Formula & Symmetry & System & Functional & Remark & Result \\
\hline
ScAl₃(110) grown on WSe₂(0001), fit 2 & - & - & ML-r2SCAN+rVV10 & this method failed a lab check & ideal work of separation 0.67 J/m^2 \\
Ra2NpAmO6 & P-1 & - & ML-r²SCAN & - & high-frequency dielectric constant 5.25 \\
Zr₃₀BIn₄CBi₁₈ & P-31m, no. 162 & (10-12) facet & ML-r²SCAN & - & E_vac − E_F 3.82 eV \\
LiBiCuSbS4 & R3m & - & ML-HSE & - & high-frequency dielectric constant 10.0 \\
ordered Ga₀.₅Al₁.₅O₃ & R-3, no. 148 & arsenic at an interstitial site (Asᵢ) & an ML model of the study of a defect (r2SCAN, against HSE06's band edges) & further charges may be stable & defect formation energy at mid-gap under the most favorable growth conditions 8.50 eV \\
ErPt₃ on a GaP(110) substrate & - & - & ML-r2SCAN with HSE06 band edges & this method failed a lab check; 4f levels left out & n-type Schottky barrier 1.29 eV \\
interface of β-Al₁.₂₅Ga₀.₇₅O₃ with β-Ga₂O₃, coherently strained to (−201)-oriented β-Ga₂O₃ & - & - & an ML model of a dielectric-dependent hybrid + SOC & this method failed a lab check & valence band discontinuity ΔE_v (positive if higher in β-Al₁.₂₅Ga₀.₇₅O₃) -0.26 eV \\
ScCoO & Imma & - & ML-r²SCAN & - & shear elastic modulus 76 GPa \\
Cu₂Al₂Te₃S & C2, no. 5 & titanium substitutional on aluminum (TiAl) & ML-r2SCAN+rVV10 with HSE06 band edges & further charges may be stable & (+1/0) defect level above the top of the valence band 0.45 eV \\
FeInO₃ & R3m, no. 160 & (11-20) facet & ML-r²SCAN & - & E_vac − E_VBM 5.77 eV \\
Al₀.₇₁Zr₀.₂₉O₁.₀₉₇N₀.₃₆₆ glass & - & - & ML-r2SCAN+rVV10 & a learned potential made the glass & Young's modulus of elasticity 161 GPa \\
56.8TiO₂-29.5ZnO-9.3Al₂O₃-4.4SiO₂ glass (mol%) & - & - & ML-r2SCAN with HSE06's shift & a learned potential made the glass; this method failed a lab check & predicted Tauc band gap 4.18 eV \\
ordered Al₀.₂₅Ga₀.₇₅N & P3m1, no. 156 & iron substitutional on gallium (FeGa) & ML-DD-RSH-CAM & further charges may be stable & (+1/0) defect level above the top of the valence band 0.27 eV \\
interface of In₀.₉₃₇₅Ga₀.₀₆₂₅As with In₀.₁₈₇₅Ga₀.₈₁₂₅Sb, coherently strained to (001)-oriented In₀.₈₇₅Al₀.₁₂₅As & - & - & ML-HSE06 + SOC & this method failed a lab check & conduction band discontinuity ΔE_c (positive if higher in In₀.₁₈₇₅Ga₀.₈₁₂₅Sb) 0.87 eV \\
K₄Rb₂TiSnO₆F₆ & R3m, no. 160 & - & ML-r2SCAN+rVV10 & - & shear elastic modulus 17.1 GPa \\
Ca₆Te₅Se & C2/m, no. 12 & (100) facet & ML-r²SCAN & - & E_vac − E_VBM 4.93 eV \\
CrCo3C8N8H20F24 & P1 & - & ML-r2SCAN+rVV10 & - & ΔE_f -1.28 eV per atom \\
interface of K₀.₅Na₀.₅Ta₀.₅Sb₀.₅O₃ with PbHfO₃, coherently strained to (001)-oriented CaZrO₃ & - & - & an ML model of a dielectric-dependent hybrid + SOC & this method failed a lab check & valence band discontinuity ΔE_v (positive if higher in K₀.₅Na₀.₅Ta₀.₅Sb₀.₅O₃) -1.31 eV \\
interface of β-Al₁.₂₅In₀.₅Ga₀.₂₅O₃ with β-Al₀.₇₅Ga₁.₂₅O₃, coherently strained to (010)-oriented β-Al₀.₇₅Ga₁.₂₅O₃ & - & - & an ML model of a dielectric-dependent hybrid + SOC & this method failed a lab check & conduction band discontinuity ΔE_c (positive if higher in β-Al₀.₇₅Ga₁.₂₅O₃) 0.49 eV \\
59La₂O₃-27Al₂O₃-14B₂O₃ glass (mol%) & - & - & ML-r2SCAN+rVV10 & a learned potential made the glass & density (d) 5.23 g/cm3 \\
69.3SiO₂-30.7Y₂O₃ glass (mol%) & - & - & an ML model of a learned potential & - & mass per unit volume 3.74 g/cm3 \\
Sb₆₈P₈S₁₉Te₅ glass & - & - & ML-r2SCAN+rVV10 & a learned potential made the glass & density (d) 5.42 g/cm3 \\
TiSi₂(010) (Cmcm) contact to AlSb(110) & - & - & ML-r2SCAN+rVV10 with HSE06 band edges & this method failed a lab check & n-type Schottky barrier 1.05 eV \\
K₃VO₂(SeO₄)₂ & P2₁, no. 4 & - & ML-r²SCAN & - & static dielectric constant κ 6.40 \\
interface of In₀.₆₂₅Ga₀.₃₇₅As₀.₁₂₅P₀.₈₇₅ with AlAs₀.₇₅Sb₀.₂₅, coherently strained to (001)-oriented GaAs & - & - & ML-HSE06 + SOC & this method failed a lab check & valence band discontinuity ΔE_v (positive if higher in In₀.₆₂₅Ga₀.₃₇₅As₀.₁₂₅P₀.₈₇₅) -0.28 eV \\
MoTeO₄ & P2₁/c, no. 14 & - & ML-HSE & - & predicted band gap 2.02 eV \\
MnRh₂O₆ & P4₂/mnm, no. 136 & - & ML-r2SCAN+U & without LO-TO splitting & highest Γ-point phonon frequency 734 cm⁻¹ \\
KAg₃Te₂ & P-1, no. 2 & (1-10) facet & ML-r2SCAN+rVV10 & - & surface formation energy 0.40 J/m^2 \\
interface of CdS₀.₃₁₂₅Se₀.₆₈₇₅ with ZnS₀.₁₈₇₅Te₀.₈₁₂₅, coherently strained to (001)-oriented InP & - & - & ML-HSE06 + SOC & this method failed a lab check & conduction band discontinuity ΔE_c (positive if higher in ZnS₀.₁₈₇₅Te₀.₈₁₂₅) 1.21 eV \\
Ga₁₈As₁₅Te₄₉Si₁₈ glass & - & - & ML-r2SCAN with HSE06's shift & a learned potential made the glass; this method failed a lab check & predicted Tauc band gap 1.00 eV \\
amorphous Mg50Ga34Sb16 oxide & - & - & ML-r²SCAN & a learned potential made the glass & ε_s 11.6 \\
Ca₂Mg₂In₃Au₃O₁₃ & R-3, no. 148 & (11-20) facet, from the bulk band edges & ML-r²SCAN & - & E_vac − E_VBM 5.94 eV \\